These calculated values have been blurred a little, so none is exact.

Next is the Ca impurity in Ta at T = 900 K, where approximate r2SCAN puts the segregation energy at the deepest site at about -1.56 eV.
The value we adopt for the approximate r2SCAN top of the highest hop in which the guest moves of diffusion of titanium-site cobalt via titanium vacancies in rock-salt TiC (remark: The search reached its limit of time before it had tried every likely hop, so a lower path is likelier than usual; The C atoms round a vacancy of Ti can bond to each other in many ways, of which a search meets only some) is about 6.32 eV.
Applied to In$_{0.4375}$Al$_{0.5625}$As$_{0.25}$Sb$_{0.75}$/In$_{0.9375}$Al$_{0.0625}$As$_{0.8125}$Sb$_{0.1875}$ on a (001) InP$_{0.625}$Sb$_{0.375}$ substrate, approximate HSE06+SOC gives the electron barrier from the first layer into the second as about -1.15 eV.
The approximate r2SCAN result for the migration barrier (in all three dimensions) of interstitial lanthanum diffusion in tetragonal TiSrO$_{3}$ (3+ charge state) (remark: In r2SCAN a form with the displaced host atom further from the guest, or the host further rearranged, lies up to 0.8 eV below the lowest compact form) is 1.5 eV.
Evaluating the metastable transition level below conduction band (0/-1) for a complex of an interstitial hydrogen atom and an oxygen-site vacancy in cuprite (Cu$_{2}$O) with approximate HSE06 gives 1.06 eV.
Q: What is the approximate HSE06 binding energy (positive if they attract) (Fermi level at the conduction band's bottom) for Hf on Si's site next to Si on N's site in beta-Si3N4 (P63/m) (remark: some electrons of Hf_Si–Si_N(-3) may be the host's own; some electrons of Hf_Si(-2) may be the host's own)? A: 0.0 eV.
The approximate r2SCAN number for the migration barrier (within the (0 0 1) plane) of diffusion of zinc-site aluminum via zinc vacancies in wurtzite ZnO (1- charge state) is 1.99 eV.
Result for Al- or Ga-site Mg at the Al$_{0.25}$Ga$_{0.75}$As-on-GaAs(001) interface (1.56×10¹⁴ per cm²), approximate r2SCAN level, segregation energy (from the interior of GaAs): 0.04 eV.
